Machine-learning estimates, not calculations

{"formula": "R-3m LiPb(11-20) on Cmcm TiSi2(010)", "xc": "estimated r2SCAN+rVV10", "work of separation [J/m²]": 1.65}
{"formula": "TaB2 (0001) grown on NbSi2 (0001)", "xc": "estimated r2SCAN+rVV10", "work of separation [J/m²]": 5.2}
{"formula": "Fm-3m Cu(111) on Pm-3m NdHg(110)", "xc": "estimated r2SCAN+rVV10", "work of separation [J/m²]": 2.36}
{"formula": "GdAlO3 (001) grown on CeO2 (110)", "xc": "estimated r2SCAN+rVV10", "work of separation [J/m²]": 2.14}
{"formula": "BP (111)B grown on CuScO2 (10-10)", "xc": "estimated r2SCAN+rVV10", "work of separation [J/m²]": 1.15}
{"formula": "Pb (111) grown on RbNdS2 (10-14)", "xc": "estimated r2SCAN+rVV10", "remark": "this method failed a lab check: work of separation", "work of separation [J/m²]": 0.41}
{"formula": "Pm-3m NbIr3(111) on Fd-3m LaRu2(111)", "xc": "estimated r2SCAN+rVV10", "work of separation [J/m²]": 3.75}
{"formula": "V5Si3 (101) grown on OsSb2 (010)", "xc": "estimated r2SCAN+rVV10", "remark": "this method failed a lab check: work of separation", "work of separation [J/m²]": 2.59}
{"formula": "AlN (11-20) grown on CdP2 (010)", "xc": "estimated r2SCAN+rVV10", "work of separation [J/m²]": 0.73}
{"formula": "Nb2B3 (010) grown on PtS (110)", "xc": "estimated r2SCAN+rVV10", "remark": "this method failed a lab check: work of separation", "work of separation [J/m²]": 3.85}
{"formula": "Ni3Si (111) grown on LuPd (100)", "xc": "estimated r2SCAN+rVV10", "work of separation [J/m²]": 3.83}
{"formula": "Hf5Ge3 (10-10) grown on NdPt2 (110)", "xc": "estimated r2SCAN+rVV10", "work of separation [J/m²]": 4.32}